Estimated by a model fitted to DFT

1. wurtzite GaN, Cu_Ga substitutional defect immediately neighbouring the Mg-on-Ga substitution: ML-predicted HSE06 binding energy (positive if they attract) (between neutral defects) 0.37 eV
2. monoclinic HfO2, B on Hf's site next to Ta on Hf's site: ML-predicted HSE06 charge-neutral pair binding energy 4.09 eV